Estimates, from a fitted model

For each compound: ML-estimated band gap [eV]; ML-estimated formation enthalpy [eV/atom]; ML-estimated Debye temperature θ_D [kelvin]; ML-estimated volume modulus [GPa]; ML-estimated electronic permittivity
Cu2Cd(BrO3)2 | 2.5 -0.49 240 43.6 3.99
Gd2In4HgO10 | 3.2 -2.33 350 156 4.29
K$_{8.8}$Cs$_{0.2}$Sm$_3$Ge$_{12}$O$_{32}$F$_2$ | 5.1 -2.38 370 65 2.69
Si$_{0.02}$Ti$_{0.98}$PbW$_{0.028}$O$_3$ | 3.6 -2.51 310 77 5.9
Rb2Ag4Se2.8S0.2 | 1.1 -0.59 150 32.9 6.5
Bi$_2$Co$_{0.01}$Mg$_{0.99}$MnO$_6$ | 1.8 -1.81 350 114 6.2
NaYSe$_2$ (R$\bar{3}$m, No. 166) | 3.2 -1.95 270 40.9 5.3
Mg0.18Zn0.82O | 3.6 -2.04 450 136 3.44
Sc$_6$SO$_{12}$ | 5.3 -3.46 600 164 3.84
NaYbPtF$_6$ | 3.4 -2.95 280 60 2.34
Cs$_{0.05}$Rb$_{0.95}$CeTeSe (R$\bar{3}$m, No. 166) | 2.2 -1.83 170 30.1 4.68
bismuth selenochloride (BiSeCl) (P6$_3$mc, No. 186) | 1.3 -0.66 150 30.4 8.6
Ag$_8$Si$_{0.94}$Sn$_{0.06}$S$_6$ | 1.6 -0.26 160 49.6 6.8
CsGdSi2O6 | 6.2 -3.25 350 59 2.82
MgO$_{0.95}$S$_{0.05}$ | 7.2 -3.06 900 155 3.06
Al$_8$H$_{22}$N$_2$OFe$_2$Br$_8$ | 3.4 -0.63 230 12.8 2.94